Surrogate-model predictions

{"formula": "HfO2", "sg": "Pca21", "case": "Te on O's site next to interstitial F", "xc": "ML-predicted HSE06", "pair binding energy (isolated defects minus complex) for E_F = E_v + E_g/2 [eV]": 0.66}
{"formula": "zircon-type HfSiO4", "case": "F incorporated on the O sublattice complexed with As incorporated on the Si sublattice (FO–AsSi)", "xc": "ML-estimated HSE06", "pair binding energy (isolated defects minus complex) for p-type limit, E_F = E_v [eV]": -0.45}
{"formula": "β-Ga2O3", "case": "W incorporated on the Ga sublattice complexed with Na incorporated on the Ga sublattice (WGa–NaGa)", "xc": "ML-estimated HSE06", "pair binding energy (isolated defects minus complex) for Na_{Ga}^{-2} + W_{Ga}^{+3} -> (Na_{Ga}–W_{Ga})^{+1} [eV]": 2.57}
{"formula": "α-Al2O3", "sg": "R-3c", "case": "Se incorporated on the O sublattice complexed with Mg incorporated on the Al sublattice (SeO–MgAl)", "xc": "estimated HSE06", "pair binding energy (isolated defects minus complex) for Mg_{Al}^{+1} + Se_{O}^{+3} -> (Mg_{Al}–Se_{O})^{+4} [eV]": 2.09}
{"formula": "wurtzite GaN", "sg": "P63mc", "case": "S on N's site next to Sb on Ga's site", "xc": "ML-predicted HSE06", "pair binding energy (isolated defects minus complex) for neutral defects [eV]": -0.67}
{"formula": "C-type Sc2O3", "case": "Nb incorporated on the Sc sublattice complexed with Ba incorporated on the Sc sublattice (NbSc–BaSc)", "xc": "surrogate HSE06", "pair binding energy (isolated defects minus complex) for Ba_{Sc}^{-1} + Nb_{Sc}^{+2} -> (Ba_{Sc}–Nb_{Sc})^{+1} [eV]": 0.76}
{"formula": "zinc-blende GaAs", "sg": "F-43m", "case": "In on Ga's site next to Sc on Ga's site", "xc": "ML-HSE06", "pair binding energy (isolated defects minus complex) for p-type limit, E_F = E_v [eV]": -0.01}
{"formula": "GaSb-I", "case": "Zr incorporated on the Ga sublattice complexed with N incorporated on the Sb sublattice (ZrGa–NSb)", "xc": "ML-predicted HSE06", "pair binding energy (isolated defects minus complex) for neutral defects [eV]": 0.52}
{"formula": "diamond (C)", "case": "interstitial N atom complexed with P on a lattice site (N_{i}–P_{C})", "xc": "ML-HSE06", "pair binding energy (isolated defects minus complex) for P_{C}^{+1} + N_{i}^{+1} -> (P_{C}–N_{i})^{+2} [eV]": -0.98}
{"formula": "zinc-blende ZnS", "sg": "F-43m", "case": "interstitial H atom complexed with Hf incorporated on the Zn sublattice (H_{i}–Hf_{Zn})", "xc": "surrogate HSE06", "pair binding energy (isolated defects minus complex) for p-type limit, E_F = E_v [eV]": -0.77}
{"formula": "cubic BAs", "sg": "F-43m", "case": "interstitial Li atom complexed with Zr incorporated on the B sublattice (Li_{i}–Zr_{B})", "xc": "ML-estimated HSE06", "pair binding energy (isolated defects minus complex) for Zr_{B}^{+1} + Li_{i}^{+1} + 2 e⁻ -> (Zr_{B}–Li_{i})^{0} [eV]": 0.31}
{"formula": "antiferrodistortive SrTiO3", "case": "P incorporated on the O sublattice complexed with B incorporated on the Ti sublattice (PO–BTi)", "xc": "surrogate HSE06", "pair binding energy (isolated defects minus complex) for neutral defects [eV]": 3.07}